ML estimates for materials that may not exist (not first-principles results)

## hexagonal Cu₃Lu₅ in P6₃/mcm, no. 193
ML-r2SCAN meta-GGA results
interband imaginary permittivity ε″ at 5 eV: 5.34

## orthorhombic Al₁₀Gd₆Li₃Mn₃Pd₁₂ in Imm2, no. 44
ML-r2SCAN meta-GGA results
interband imaginary permittivity ε″ at 5 eV: 6.67

## rhombohedral Ca₃Ir₈Si₈Sr₃ in R3̄, no. 148
ML-r2SCAN meta-GGA results
interband imaginary permittivity ε″ at 5 eV: 6.60

## orthorhombic HgS₂Y₃ in Immm, no. 71
ML-r2SCAN meta-GGA results
interband imaginary permittivity ε″ at 5 eV: 4.78

## monoclinic Ga₂PbSi₂ in C2/m, no. 12
ML-r2SCAN meta-GGA results
interband imaginary permittivity ε″ at 5 eV: 7.94

## rhombohedral Ag₄Ba₈Ge₃In₃Mg₂₁ in R3m, no. 160
ML-r2SCAN meta-GGA results
interband imaginary permittivity ε″ at 5 eV: 2.81

## cubic Cr₁₀GeMn₂S₁₂ in Fd3̄m, no. 227
ML-r2SCAN meta-GGA results
interband imaginary permittivity ε″ at 5 eV: 7.11

## orthorhombic Cu₂Sc₃Zn₉ in Immm, no. 71
ML-r2SCAN meta-GGA results
interband imaginary permittivity ε″ at 5 eV: 9.4